However they are worded, all statements below give machine-learned estimates of the named method's results, not calculations or measurements. Some random noise has been added.

In ML-HSE06, the neutral-pair binding energy (positive when the pair is more stable than its separate neutral parts) associated with S occupying one As site directly beside an interstitial N atom in GaAs is 1.72 eV.
For a system consisting of an extra Ni atom between lattice sites as a nearest neighbour of Zr at an interstitial site in SiGe (F-43m), the ML-HSE06 defect binding energy (pair and separate parts all uncharged, positive means bound) is about 1.3 eV.
For reference, the ML-r2SCAN minimum segregation energy (interface minus semiconductor interior, at the most favourable site) for an interface between Y2In and SiGe(001) containing a substitutional Ga atom (remark: an idealized interface) is -1.0 eV.
Note on a single Ti interstitial and Be on a host lattice site on neighbouring sites in Si (Fd-3m): binding energy (neutral pair relative to its separate neutral parts, positive if bound) with ML-HSE06 is 2.3 eV.
